Properties predicted by machine learning for materials that may not exist (not first-principles results).

CdAl4As4Se (R3m), (11-20) surface, from the bulk band edges
functional: ML-HSE
VBM depth below vacuum: 5.76 eV

Tb2CuIrO6 (P212121)
functional: ML-r²SCAN
electron band mass: 8.2 m₀

Zn20W6ON24Te (P3), W vacancy hopping, ion charge: 2, path: the easiest
functional: ML-r2SCAN on a learned potential's paths
migration barrier E_m: 2.95 eV

B3GaSb4 (P-43m), neutral B vacancy (V_B), boron chemical potential at its upper limit
functional: ML-r2SCAN+rVV10
defect formation energy: 1.07 eV

β-Ga2O3(001) covered by ScGa2
functional: ML-r2SCAN with HSE06 band edges
remark: this method failed a lab check
n-type SBH: -0.07 eV

TbGd2In3F18 (P-4)
functional: ML-r²SCAN
average lattice thermal conductivity κ_L at room temperature without isotope scattering (Boltzmann transport equation, r2SCAN): 1.92 W m⁻¹ K⁻¹

FeCo3Si4Ge2Os2 (P1)
functional: ML-r²SCAN
shear modulus μ: 107 GPa

C11H15NO3 (P-1)
functional: ML-HSE
predicted energy gap: 4.28 eV

MgNb2W4N (I4/mmm), (102) surface
functional: ML-r²SCAN
surface energy γ: 2.68 J/m^2

Ir2VO7 (Cc)
functional: ML-r2SCAN+rVV10
predicted energy gap: 0.00 eV

Ru3InSn (R-3m)
functional: ML-r²SCAN
bulk elastic modulus: 168 GPa

LaZn4Al8 (I4/mmm), Al and Zn on each other's sites, charge: 0
functional: ML-r²SCAN
antisite pair formation energy (nearby sites): 0.04 eV

Pd-doped Rh at 850 K
functional: ML-r²SCAN
grain-boundary segregation free energy ΔG_seg: -0.24 eV

Ir(001) on top of InTaO4(010)
functional: ML-r2SCAN+rVV10 with HSE06 band edges
n-type SBH: 1.95 eV

amorphous Zn73Zr27 oxynitride with 32% N
functional: ML-r2SCAN with HSE06's shift
remark: a learned potential made the glass; this method failed a lab check
predicted Tauc-plot optical bandgap: 2.72 eV

Ir(001) on CaF2(111) (fluorite structure)
functional: ML-r2SCAN+rVV10 with HSE06 band edges
n-type SBH: 4.60 eV

InAs0.125P0.875/InP0.5625Sb0.4375 on InP(001)
functional: ML-HSE06 + SOC
remark: this method failed a lab check
ΔE_v (first layer relative to the second layer): -0.81 eV

MgAl2O4 (Pnma), interstitial H, in the growth that favours it most
functional: ML-r2SCAN with HSE06 band edges
remark: further charges may be stable
defect formation enthalpy with the Fermi energy at midgap: 2.17 eV

Pnma TiB(101) on I41/amd SrCu2O2(100)
functional: ML-r2SCAN+rVV10 with HSE06 band edges
remark: this method failed a lab check
n-type SBH: 0.92 eV

amorphous Ge–Se–S (11 at.% Ge, 64 at.% Se and 25 at.% S)
functional: ML-r²SCAN
remark: a learned potential made the glass
static dielectric constant: 6.75

amorphous TaMgZnOx (Ta:Mg:Zn = 83:10:7)
functional: ML-r²SCAN
remark: a learned potential made the glass
static dielectric constant: 18.2

Ba2Ta2NiSeO11 (Pnma)
functional: ML-r²SCAN
electronic part of the relative permittivity (ε_el): 4.27

VBSb2MoO8 (P63/m), (10-10) face
functional: ML-r²SCAN
surface energy γ: 0.55 J/m^2

ZnMg9O10 (P-1), (10-3) surface, from the bulk band edges
functional: ML-r2SCAN+U
VBM depth below vacuum: 5.18 eV

Al4Fe4Sb2N9 (Pnma)
functional: ML-r²SCAN
predicted energy gap: 0.00 eV

amorphous niobium tantalum oxide (Ta/(Nb+Ta) = 0.27)
functional: ML-r2SCAN+rVV10
remark: a learned potential made the glass
density: 4.95 g/cm3

hexagonal AlN(10-10) on a monoclinic ZnV2O6(001) substrate, coincidence cell 2
functional: ML-r2SCAN+rVV10 with HSE06 band edges
ΔE_v (film relative to the substrate): 1.24 eV

MgAl2SiO6 (C2/m)
functional: ML-r2SCAN0
remark: without LO-TO splitting
ω_max(Γ): 987 cm-1

SbRu on amorphous HfO2
functional: ML-r²SCAN
remark: a learned potential made the glass
rigid work of separation: 0.19 J/m^2

NaSi2N3 (Cmc21)
functional: ML-r²SCAN
effective mass of a hole (m*_h): 1.89 m₀

Bi2Te3 monolayer/HfSiS
functional: ML-r2SCAN+rVV10
unrelaxed W_sep: 0.30 J/m^2

amorphous SiO2/HfO2 with an oxide layer of 50% Sr and 50% Ta
functional: ML-r²SCAN
remark: a learned potential made the glass; this method failed a lab check; the HfO2 is largely crystalline
change in threshold voltage: -0.639 V